At the ML-DFT-r2SCAN level, BaYMgAgRh2 [I-42d] shows a reflectance (550 nm) of 52.1 %.
At the ML-DFT-r2SCAN level, HfPtNi [No. 1] shows a reflectance (550 nm) of 51.2 %.
At the ML-DFT-r2SCAN level, Sr4MnN4 [No. 87] shows a reflectance (550 nm) of 25.2 %.
According to ML-DFT-r2SCAN, Ba3PtGe3 [No. 12] has a reflectance (550 nm) of 41.3 %.
According to ML-DFT-r2SCAN, SrLa3Au4 [P4/mmm] has a reflectance (550 nm) of 59.3 %.
At the ML-DFT-r2SCAN level, Ba2CuRh4Si3 [No. 107] shows a reflectance (550 nm) of 45.7 %.
According to ML-DFT-r2SCAN, Y4PSi3 [Pmm2] has a reflectance (550 nm) of 40.6 %.
At the ML-DFT-r2SCAN level, Mo5Al2C3 [No. 166] shows a reflectance (550 nm) of 46.8 %.
At the ML-r2SCAN+U level, TiRu2O6 [No. 65] shows a reflectance (550 nm) of 30.0 %.
At the ML-DFT-r2SCAN level, LuOs4O4Se5 [No. 139] shows a reflectance (550 nm) of 34.2 %.
According to ML-DFT-r2SCAN, LaSc4S5 [No. 71] has a reflectance (550 nm) of 53.2 %.
At the ML-DFT-r2SCAN level, Sc2ZrNi9 [P4/mmm] shows a reflectance (550 nm) of 63.5 %.
At the ML-DFT-r2SCAN level, Sc5Al10Ir9Pt6 [No. 123] shows a reflectance (550 nm) of 51.7 %.
At the ML-DFT-r2SCAN level, Ti2PdSb3 [No. 166] shows a reflectance (550 nm) of 49.2 %.
At the ML-DFT-r2SCAN level, Ca5ZnAl6 [No. 71] shows a reflectance (550 nm) of 60.2 %.
At the ML-DFT-r2SCAN level, Ba5Pd2Au [No. 140] shows a reflectance (550 nm) of 47.9 %.
According to ML-DFT-r2SCAN, CaNiCd2 [P-6m2] has a reflectance (550 nm) of 61.6 %.
At the ML-DFT-r2SCAN level, La3Cu4Co4 [Immm] shows a reflectance (550 nm) of 57.9 %.
At the ML-DFT-r2SCAN level, Mo5Te4 [I4/m] shows a reflectance (550 nm) of 47.5 %.
At the ML-DFT-r2SCAN level, Sc4Ge3Ga [No. 166] shows a reflectance (550 nm) of 51.9 %.
According to ML-DFT-r2SCAN, Sc3Ga2Fe3Ru4Se5 [No. 146] has a reflectance (550 nm) of 46.2 %.
According to ML-DFT-r2SCAN, LaSc2Mg6 [No. 191] has a reflectance (550 nm) of 64.6 %.
At the ML-DFT-r2SCAN level, FrPdTe [No. 12] shows a reflectance (550 nm) of 17.7 %.
According to ML-DFT-r2SCAN, NbRe2 [P63/mmc] has a reflectance (550 nm) of 60.1 %.